# A fitted model's guesses for known or invented materials

ML-r²SCAN+rVV10 predicts that K₂Ni(CN)₂ [P4₂/mnm, no. 136] has an electron effective mass of 0.98 m_e.

ML-DFT (r2SCAN) gives MgAl4O7 [Ima2] an electron effective mass of 0.45 m_e.

ML-DFT (r2SCAN) gives Na7CaGd2B15O30 [R32] an electron effective mass of 0.70 m_e.

ML-r²SCAN+rVV10 gives Cs₂PaUS₆ [Fm3̄m, no. 225] an electron effective mass of 3.3 m_e.

ML-r²SCAN+U+rVV10 predicts that K₂RbCrCl₆ [Fm3̄m, no. 225] has an electron effective mass of 2.41 m_e.

ML-DFT (r2SCAN) gives Sr3CaHf4F24 [P63/mmc] an electron effective mass of 8.3 m_e.

ML-r²SCAN+rVV10 predicts that SbInGeSe4 [P21] has an electron effective mass of 0.40 m_e.

ML-DFT (r2SCAN) gives Ba₂GeO₂Te₂ [P2₁/m, no. 11] an electron effective mass of 0.50 m_e.

ML-r²SCAN+U gives Cs₁₆W₇O₂₉ [P1, no. 1] an electron effective mass of 0.93 m_e.

ML-DFT (r2SCAN) predicts that CsInPo₂ [I4/mcm, no. 140] has an electron effective mass of 0.29 m_e.

ML-DFT (r2SCAN) predicts that Sc₂CO [I4̄2d, no. 122] has an electron effective mass of 0.44 m_e.

ML-r²SCAN+rVV10 gives V₄H₅B₃O₅ [P1̄, no. 2] an electron effective mass of 5.3 m_e.